A fitted model's guesses for materials that may not exist

ML-r²SCAN gives V$_6$Rh$_5$Pd (101) (Pm, no. 6) a workfunction of 4.28 eV.